Crystal & Space group & Method & Universal anisotropy index (5G_V/G$_R$ + K$_V$/K$_R$ − 6) \\
\hline
Sr2Pd3ZrGa4 & P-4m2 & ML-DFT (r2SCAN) & 0.7 \\
orthorhombic Mg$_4$ScFe$_{10}$Co$_{12}$Rh$_3$ & Cmcm, #63 & ML-DFT (r2SCAN) & 0.5 \\
hexagonal Ba$_2$AgZnSn$_2$ & P$\bar{6}$m2, #187 & ML-DFT (r2SCAN) & 0.25 \\
orthorhombic Sc$_2$Zn$_3$Ag & Pmm2, #25 & ML-DFT (r2SCAN) & 0.3 \\
triclinic LiTiF$_4$ & P$\bar{1}$, #2 & ML-r2SCAN+U & 1.1 \\
Mg5Ge7Bi2As7P7 & Cmcm & ML-r2SCAN+rVV10 & 0.6 \\
Co2SbP & Pmc21 & ML-DFT (r2SCAN) & 0.3 \\
orthorhombic HfMg$_3$Ni$_8$As$_5$ & Imm2, #44 & ML-DFT (r2SCAN) & 0.16 \\
orthorhombic Na$_2$AcPrO$_4$ & Pnc2, #30 & ML-r2SCAN+rVV10 & 1.7 \\
triclinic Mn$_5$SiF$_{11}$ & P1, #1 & ML-r2SCAN+U & 1.6 \\
YAg2O4 & C2/c & ML-DFT (r2SCAN) & 0.6 \\
orthorhombic HfNbC & Pmn2$_1$, #31 & ML-DFT (r2SCAN) & 0.4 \\
monoclinic Gd$_2$MgFe$_2$O$_8$ & P2, #3 & ML-r2SCAN+U & 0.3 \\
Hf2MoC3 & P-3m1 & ML-DFT (r2SCAN) & 0.06 \\
hexagonal Ga$_7$BiB$_{14}$C & P6/mmm, #191 & ML-DFT (r2SCAN) & 8 \\
tetragonal ordered AuGa$_{0.5}$In$_{0.5}$ & I$\bar{4}$m2, #119 & ML-DFT (r2SCAN) & 4 \\
rhombohedral DyOF & - & ML-DFT (r2SCAN) & 0.4 \\
orthorhombic TaVRu$_2$B$_4$ & Amm2, #38 & ML-DFT (r2SCAN) & 0.22 \\
TaNb3S2 & C2/m & ML-DFT (r2SCAN) & 0.6 \\
orthorhombic Zn$_2$PtV$_3$O$_8$ & Pnma, #62 & ML-r2SCAN+U & 0.4 \\
tetragonal CaPtAs$_3$ & I4mm, #107 & ML-DFT (r2SCAN) & 1.4 \\
tetragonal LaAu$_2$Bi$_4$Si & P4/nmm, #129 & ML-DFT (r2SCAN) & 0.6 \\
monoclinic La$_4$AsBiTe$_2$ & P2/m, #10 & ML-r2SCAN+rVV10 & 2.0 \\
hexagonal Ga$_4$Co$_2$In$_5$ & P6$_3$/mmc, #194 & ML-DFT (r2SCAN) & 0.12 \\
orthorhombic YHg$_2$ & Imma, #74 & ML-DFT (r2SCAN) & 0.4 \\
orthorhombic RbH$_9$C$_{17}$N$_6$ & P2$_1$2$_1$2$_1$, #19 & ML-r2SCAN+rVV10 & 2.4 \\
triclinic CsNaV$_2$P$_2$O$_{10}$ & P$\bar{1}$, #2 & ML-DFT (r2SCAN) & 1.3 \\
triclinic CuNO$_3$F & P$\bar{1}$, #2 & ML-DFT (r2SCAN) & 5 \\
monoclinic Pd$_2$C$_{25}$ & C2/m, #12 & ML-DFT (r2SCAN) & 16 \\
MgRhZn2 & I4/mmm & ML-DFT (r2SCAN) & 4 \\
La2ZnGaO6 & Pna21 & ML-r2SCAN+U & 0.23 \\
tetragonal Ir$_8$Rh & I4/mmm, #139 & ML-DFT (r2SCAN) & 0.19 \\